Task: estimate the ML-r2SCAN+rVV10 result for Zn$_2$TaN$_3$ (#186).
Answer: bulk modulus B$_0$ 166 GPa

Q: What does ML-r2SCAN give for the (010) surface of Mg9Al2As8 (Cc)?
A: The E$_{surf}$ is 0.68 J m⁻².

Q: What does ML-r2SCAN give for the (107) face of YMg$_5$Pd$_2$ (#71)?
A: The workfunction is 3.65 eV.

Task: estimate the ML-r2SCAN result for SrAl(BO$_3$)F$_2$ (#190).
Answer: shear modulus of elasticity 44.0 GPa

Q: What does ML-r2SCAN+U give for a neutral Th monovacancy in PuTh$_2$RuO$_8$ (#8) (in the thorium-rich limit)?
A: The formation energy is 12.14 eV.

Q: What does ML-r2SCAN with HSE06 band edges give for ZrNi$_2$Ga in contact with O-terminated diamond(111) (remark: this method failed a lab check)?
A: The E$_c$ − E$_F$ at the interface is 4.09 eV.

Task: estimate the ML-r2SCAN+U and HSE06 result for Cu$_9$Sn$_2$PbO$_{12}$ (#7).
Answer: high-frequency dielectric constant 5.48

Task: estimate the ML-r2SCAN+U result for the (001) face of Fe$_7$(BAs$_4$O$_{16}$)(AsO$_4$)$_4$ (#1).
Answer: E$_{surf}$ 0.53 J m⁻²

Task: estimate the ML-PBEsol result for the (010) face of La$_4$Rh$_2$Ga (#9).
Answer: E$_{surf}$ 0.92 J m⁻²

Task: estimate the ML-HSE06 result for Sc$_4$NAt$_3$Cl$_2$ (#63).
Answer: estimated energy band gap 0.00 eV

Task: estimate the ML-r2SCAN with hybrid band edges result for amorphous La0.9Ti0.1O0.94N0.4 on GaN (remark: a learned potential made the glass; this method failed a lab check).
Answer: conduction band lineup (La$_{0.9}$Ti$_{0.1}$O$_{0.94}$N$_{0.4}$ measured from GaN) 0.79 eV

Q: What does ML-r2SCAN+rVV10 give for amorphous Zr74La18Co8 oxide (remark: a learned potential made the glass)?
A: The density is 5.67 g/cm3.

Task: estimate the ML-HSE06 result for a-(La$_2$O$_3$)$_{0.276}$(SiO$_2$)$_{0.507}$(Y$_2$O$_3$)$_{0.216}$ (remark: a learned potential made the glass).
Answer: estimated energy gap including band tails 5.49 eV

Task: estimate the ML-r2SCAN+rVV10 result for Pb(111) on Pt-ended PtCoO2(0001) (delafossite structure) (remark: this method failed a lab check).
Answer: ideal work of separation 3.52 J m⁻²

Q: What does ML-r2SCAN give for the (101) surface of CsLaRu4As4 (P4/nmm)?
A: The E$_{surf}$ is 1.14 J m⁻².

Task: estimate the ML-HSE06 result for substitutional Ir on the Tc site in HfTcFeSb (#216) (remark: further charges may be stable).
Answer: charge-state transition level (+1/0) referenced to the VBM 0.38 eV